# Values estimated by a neural network for materials that may not exist

ML-r2SCAN + SOC predicts that the calcium samarium aluminum oxide Ca2SmAlO5 (Cmc21, orthorhombic) (remark: 4f levels left out) has a r2SCAN gap with the coupling of 4.45 eV. ML-r2SCAN + SOC predicts that TlNaCaF6 (P42nm) has a r2SCAN gap with the coupling of 4.43 eV.